Approximate values from a learned model for real and hypothetical materials (not first-principles results)

an ML model of the study of adsorption in HSE06 (starting from r²SCAN's structures) predicts that the (100) facet of Cu2BeGeTe4 [I-4, tetragonal] has an adsorption energy E_ads of CO calculated with the HSE06 hybrid functional of -0.93 eV.

ML-DFT-r2SCAN predicts that the (103) surface of Th2Pd4BiP3 [P4mm] has a DFT-r2SCAN adsorption energy of atomic sulfur of -1.99 eV.

ML-RPBE predicts that the (01-11) facet of CsTh2Sb3 [P-3m1, trigonal] has a ΔE_O (RPBE) of -1.08 eV.

an ML model of the study of adsorption in HSE06+D4 (starting from r²SCAN's structures) predicts that the (001) surface of LaAgGa2 [Cmcm] has a carbon adsorption energy E_ads at the HSE06-D4 level of 2.84 eV.

ML-RPBE gives the (210) surface of SmCo2Zr [Pmma] a ΔE_N (RPBE) of -1.57 eV.

ML-RPBE predicts that the (201) surface of Mn2NiPt5 [Pbam] has a ΔE_O (RPBE) of 0.66 eV.

ML-DFT-r2SCAN gives the (100) facet of Fe2TcAg [P4/mmm, tetragonal] a r2SCAN-calculated adsorption energy E_ads for CO of -1.99 eV.

an ML model of the study of adsorption in HSE06 (starting from r²SCAN's structures) gives the (0001) surface of NaSnSb [P63mc] an E_ads(O) from HSE06 of 0.61 eV.

ML-DFT-r2SCAN predicts that the (001) surface of Nb7Ge3 [Pnma] has a DFT-r2SCAN adsorption energy of atomic fluorine of -2.42 eV.

an ML model of the study of adsorption in HSE06 (starting from r²SCAN's structures) predicts that the (101) facet of MgRuAg [Pnma, orthorhombic] has an E_ads(H) from HSE06 of -0.63 eV.

ML-DFT-r2SCAN predicts that the (210) facet of Cu4Bi2O [P2_1, monoclinic] has a DFT-r2SCAN adsorption energy of atomic hydrogen of -0.24 eV.

ML-DFT-r2SCAN gives the (110) facet of ZrCo4B4 [P4_2/n, tetragonal] a DFT-r2SCAN adsorption energy of atomic fluorine of -2.21 eV.

ML-RPBE predicts that the (121) facet of LaPd2Ga5 [Immm, orthorhombic] has a ΔE_O (RPBE) of -0.67 eV.

ML-DFT-r2SCAN predicts that the (112) facet of Ga5P3Te2S [Pmm2, orthorhombic] has a DFT-r2SCAN adsorption energy of atomic hydrogen of -0.14 eV.

an ML model of the study of adsorption in HSE06 (starting from r²SCAN's structures) gives the (11-20) facet of La4Pt9Rh15Au [P6_3/mmc, hexagonal] an E_ads(H) from HSE06 of -1.00 eV.

ML-DFT-r2SCAN predicts that the (010) surface of NiSr3O4 [Pmn21] has a DFT-r2SCAN adsorption energy of atomic oxygen of 1.99 eV.

ML-DFT-r2SCAN gives the (100) facet of Sr6Sc2Bi3Sb3 [C2, monoclinic] a DFT-r2SCAN adsorption energy of atomic hydrogen of 0.01 eV.

ML-RPBE gives the (301) facet of BaSc4In5 [I4/mmm, tetragonal] a ΔE_H (RPBE) of -0.72 eV.

ML-DFT-r2SCAN gives the (0001) surface of Ni2GaAl2 [R-3m] a r2SCAN-calculated adsorption energy E_ads for NH3 of -0.99 eV.

an ML model of the study of adsorption in HSE06+D4 (starting from r²SCAN's structures) predicts that the (312) facet of MgSiAs2 [I-42d, tetragonal] has an oxygen adsorption energy E_ads at the HSE06-D4 level of -0.39 eV.

ML-DFT-r2SCAN predicts that the (21-31) facet of Cs12O3Cl5 [P-62m, hexagonal] has a r2SCAN-calculated adsorption energy E_ads for HCOO of -2.53 eV.

an ML model of the study of adsorption in HSE06+D4 (starting from r²SCAN+rVV10's structures) gives the (10-10) surface of Cs3TlAu6Se5 [P31m] a HSE06-D4 adsorption energy of CO of -0.45 eV.

ML-RPBE predicts that the (010) surface of MnAlB [Cmcm] has a CO adsorption energy using the revised PBE functional of Hammer, Hansen and Nørskov of -0.99 eV.

ML-DFT-r2SCAN gives the (0001) facet of TiHfAlC [P-3m1, trigonal] a DFT-r2SCAN adsorption energy of atomic oxygen of -3.64 eV.